Surrogate-model predictions

crystal, space group, case, theory, remark, result
InGaAs2, P-4m2, "Pt migration by the interstitial mechanism, ordered zinc-blende, charge +1", ML-DFT (r2SCAN), -, migration barrier 0.5 eV
MgO, Fm-3m, Cd on Mg's site next to N on O's site, surrogate hybrid DFT (HSE06), shallow levels aren't counted, E(+2/+3) - E_VBM 0.38 eV
monoclinic zirconium dioxide, P21/c, P–Cl complex (P_O–Cl_i), estimated hybrid DFT (HSE06), -, "binding energy E_b (neutral pair from neutral constituents, isolated defects minus complex) 1.42 eV"
beta-gallium(III) oxide, -, vacancy–C complex (Va_O–C_i), ML-hybrid DFT (HSE06), shallow levels aren't counted, E_CBM - E(+3/+4) 2.51 eV
m-hafnia, -, Hf–Li complex (Hf_O–Li_i), ML-estimated hybrid DFT (HSE06), -, "binding energy E_b (neutral pair from neutral constituents, isolated defects minus complex) 1.39 eV"
bixbyite indium(III) oxide, Ia-3, Ga–K complex (Ga_O–K_i), estimated hybrid DFT (HSE06), shallow levels aren't counted, E(+2/+4) - E_VBM 1.58 eV
wurtzite gallium(III) nitride, -, In–Se complex (In_Ga–Se_N), ML-estimated hybrid DFT (HSE06), -, "binding energy E_b (In_Ga (q = 0) + Se_N (q = +1) -> (In_Ga-Se_N) (q = +1), isolated defects minus complex) -0.19 eV"
rock salt titanium mononitride, -, diffusion of Ti-site Sc via Ti vacancies, ML-predicted DFT (r2SCAN), -, migration barrier 3.99 eV
corundum (aluminum oxide), -, C–F complex (C_O–F_i), ML-predicted hybrid DFT (HSE06), -, "binding energy E_b (C_O (q = +2) + F_i (q = -1) -> (C_O-F_i) (q = +1), isolated defects minus complex) 3.1 eV"
diamond cubic silicon, Fd-3m, Mn–Li complex (Mn_Si–Li_i), ML-hybrid DFT (HSE06), -, "binding energy E_b (Mn_Si (q = -1) + Li_i (q = +1) -> (Mn_Si-Li_i) (q = 0), isolated defects minus complex) 0.84 eV"
4H-silicon carbide, P63mc, Mn–O complex (Mn_Si–O_i), estimated hybrid DFT (HSE06), -, "binding energy E_b (n-type limit, E_F = E_c, isolated defects minus complex) -0.11 eV"
boron nitride, F-43m, Ga–Ti complex (Ga_N–Ti_B), ML-predicted hybrid DFT (HSE06), -, "binding energy E_b (neutral pair from neutral constituents, isolated defects minus complex) 2.84 eV"
HZO, Pc, "B–vacancy complex (B_Zr–Va_Zr), modeled as an ordered alloy", ML-predicted hybrid DFT (HSE06), -, "binding energy E_b (B_Zr (q = -1) + Va_Zr (q = 0) -> (B_Zr-Va_Zr) (q = -1), isolated defects minus complex) 1.07 eV"
cuprite copper(I) oxide, -, K–F complex (K_Cu–F_i), ML-estimated hybrid DFT (HSE06), -, "binding energy E_b (neutral pair from neutral constituents, isolated defects minus complex) 0.73 eV"
hexagonal lanthana, -, F–Sn complex (F_O–Sn_La), surrogate hybrid DFT (HSE06), shallow levels aren't counted, E_CBM - E(0/+2) 1.84 eV
wurtzite aluminum nitride, -, Zn–C complex (Zn_Al–C_i), ML-predicted hybrid DFT (HSE06), -, "binding energy E_b (Zn_Al (q = -1) + C_i (q = +1) -> (Zn_Al-C_i) (q = 0), isolated defects minus complex) 1.13 eV"
wurtzite beryllia, -, "diffusion of interstitial Pt, singly positive", ML-hybrid DFT (HSE06), -, migration barrier 0.95 eV
rutile titania, P42/mnm, F–P complex (F_O–P_O), ML-predicted hybrid DFT (HSE06), shallow levels aren't counted, E(−1/0) - E_VBM 3.2 eV
diamond-cubic germanium, -, N–F complex (N_Ge–F_i), ML-hybrid DFT (HSE06), shallow levels aren't counted, E(−2/0) - E_VBM 0.75 eV
GaSb, F-43m, "Ar migration by the interstitial mechanism, zinc-blende, charge 0", ML-hybrid DFT (HSE06), -, migration barrier 1.01 eV
rutile stannic oxide, -, Ba–Te complex (Ba_Sn–Te_O), estimated hybrid DFT (HSE06), -, "binding energy E_b (Ba_Sn (q = 0) + Te_O (q = +2) -> (Ba_Sn-Te_O) (q = +2), isolated defects minus complex) 3.91 eV"
rhombohedral yttrium oxyfluoride, -, "diffusion of interstitial La, triply positive", ML-estimated DFT (r2SCAN), -, migration barrier 2.38 eV
alpha-quartz silicon dioxide, -, Sn–Sn complex (Sn_Si–Sn_Si), ML-estimated hybrid DFT (HSE06), -, "binding energy E_b (E_F = E_v + E_g/2, isolated defects minus complex) -0.15 eV"
zinc blende ZnSe, -, "diffusion of interstitial Au, singly negative", ML-estimated DFT (r2SCAN), -, migration barrier 0.73 eV